Estimates from a network trained on simulations for real and hypothetical materials

Task: estimate the ML-r2SCAN meta-GGA result for Co4Ga2O9 in No. 165.
Answer: Tr(κ_L)/3 of the isotopically pure material at 300 K (BTE, r2SCAN functional) 28 W/m·K

Task: estimate the ML-r2SCAN+U result for a neutral O-site vacancy in Ca2CrBaO5 in No. 139 (O-rich chemical potentials).
Answer: ΔE_f 3.9 eV

Task: estimate the ML-r2SCAN+rVV10 result for a-Ga36Zr31Te33 (at.%) (remark: a learned potential made the glass).
Answer: formation energy relative to the pure elements -0.4 eV/atom

Task: estimate the ML-r2SCAN+rVV10 result for bilayer Nb3WSe8 (remark: this method failed a lab check).
Answer: work of adhesion 0.37 J/m^2

Q: What does ML-HSE06 hybrid DFT give for P on Cr's site in RbGaCr2O8 in C2/m (remark: further charges may be stable)?
A: The trap level E_t − E_v (0/-1) is 1.3 eV.

Q: What does ML-r2SCAN meta-GGA give for OsSc9EuBa2O18(031) in No. 38?
A: The surface energy is 1.2 J/m^2.

Q: What does ML-HSE06 + SOC give for the junction between GeSn (Sn content 3.125%) and SiGe (Ge content 12.5%), strained to GaAs (001) (remark: this method failed a lab check)?
A: The conduction band offset ΔE_c (positive if lower in Ge0.96875Sn0.03125) is -0.6 eV.

Task: estimate the ML-r2SCAN meta-GGA result for the AuSn–AlGaN2(10-10) interface.
Answer: interface energy 1.6 J/m^2

Q: What does ML-r2SCAN+rVV10 with HSE06 band edges give for P4mm PbTiO3(100) on I-42m Cu2HgSiTe4(001)?
A: The valence band offset ΔE_v (positive if lower in Cu2HgSiTe4) is -1.4 eV.

Q: What does ML-r2SCAN meta-GGA give for Th3Al2Be3O12 in No. 230?
A: The shear modulus is 108 GPa.

Q: What does ML-r2SCAN meta-GGA give for Zn2KSb2(100) in No. 12?
A: The ΔE_H2O* (r2SCAN) is -0.5 eV.

Task: estimate the ML-HSE06+D3 result for Pu2PoTe7 in No. 2.
Answer: predicted band gap E_g 0.0 eV